Neural-network predictions (not calculations):

We ran ML-DFT-r2SCAN on Ge6PtAs2 [P-62m] and found that its least unscreened plasma energy over polarisations is 2.7 eV.
We ran ML-r2SCAN+rVV10 on K4Rb2AlInSb2N2 [C2/m] and found that its electron density of states mass is 0.4 m_e.